# Predictions of a model fitted to DFT for known or invented materials

compound; theory; remark; Schottky barrier height for electrons [eV]
film of ThIr5(0001) on GeSe(100); ML-r2SCAN+rVV10 with HSE06 band edges; this method failed a lab check; 0.48
film of TiAl3(001) on Ga2AsP(100) [zincblende (110)]; ML-r2SCAN+rVV10 with HSE06 band edges; this method failed a lab check; 1.00
film of DyH2(111) on cubic LaAlO3(110); ML-r2SCAN+rVV10 with HSE06 band edges; "this method failed a lab check; 4f levels left out"; 0.38
P63/mmc Zn(0001) on P42/mnm TiO2(101); ML-r2SCAN+rVV10 with HSE06 band edges; this method failed a lab check; 0.41
Pbam Ti9Se2(010) on R-3m GeSb2Te4(0001); ML-r2SCAN+rVV10 with HSE06 band edges; this method failed a lab check; -0.06
film of Cr3C2(001) on MgO(100); ML-r2SCAN+rVV10 with HSE06 band edges; this method failed a lab check; 2.74
film of CoSi(111) on TeO3(12-32); ML-r2SCAN+rVV10 with HSE06 band edges; this method failed a lab check; -0.30
film of TiC(100) on NaMgF3(001); ML-r2SCAN+rVV10 with HSE06 band edges; this method failed a lab check; 3.24
Fm-3m Co(100) on F-43m SiGe(110); ML-r2SCAN+rVV10 with HSE06 band edges; this method failed a lab check; 0.78
film of Sn(110) on TiNiSn(110); ML-r2SCAN+rVV10 with HSE06 band edges; this method failed a lab check; 0.01
film of Ta(111) on Y2SiO5(10-1); ML-r2SCAN+rVV10 with HSE06 band edges; this method failed a lab check; 1.70
film of HfGe2(010) on SrTiO3(100); ML-r2SCAN+rVV10 with HSE06 band edges; this method failed a lab check; 0.21